At the ML-r2SCAN level, Fe3Ni (P-6m2) shows a room-temperature resistivity of 9.7 μΩ-cm.

At the ML-r2SCAN level, MnAl3Ge (Pmm2) shows a room-temperature resistivity of 49 μΩ-cm.

At the ML-r2SCAN level, DyRu2Ga2 (P2/c) shows a room-temperature resistivity of 77 μΩ-cm.

At the ML-r2SCAN level, Zr3Zn (P63/mmc) shows a room-temperature resistivity of 63 μΩ-cm.